{"compound": "La2AlWN5", "space_group": "P21/m", "system": "interstitial W", "method": "ML-r2SCAN with HSE06 band edges", "remark": "further charges may be stable", "donor level (+/0) above Ev [eV]": 2.33}
{"compound": "orthorhombic ScCuO3", "space_group": "Pnma", "method": "ML-HSE06", "high-frequency relative permittivity": 7.38}
{"compound": "(010) triclinic Mg3Ge2Ga6O16 surface", "space_group": "P-1", "system": "from the bulk band edges", "method": "ML-HSE06", "ionization potential [eV]": 8.21}
{"compound": "(0001) rhombohedral Sr2NBr surface", "space_group": "R-3m", "system": "from the bulk band edges", "method": "ML-r2SCAN", "ionization potential [eV]": 5.39}